Estimates for ideal, clean interfaces

film of rhombohedral RbLuS2(10-11) on orthorhombic MgSiN2(100)
functional: ML-predicted r2SCAN+rVV10
work of separation W_sep: 0.56 J m-2

P-4m2 AlInAs2(001) [zincblende (100)] on F-43m TiPtGe(100)
functional: ML-predicted r2SCAN+rVV10
work of separation W_sep: 1.83 J m-2

film of hexagonal SrAgP(0001) on tetragonal Th2N2Te(101)
functional: ML-predicted r2SCAN+rVV10
work of separation W_sep: 1.39 J m-2

film of cubic ScPd3(100) on orthorhombic Cu3Sn(001)
functional: ML-predicted r2SCAN+rVV10
work of separation W_sep: 2.97 J m-2